{"formula": "Mg2OSe", "sg": "I-42d, No. 122", "case": "migration of the O interstitial, path: the easiest", "xc": "ML-r2SCAN on a learned potential's paths", "migration barrier [eV]": 0.84}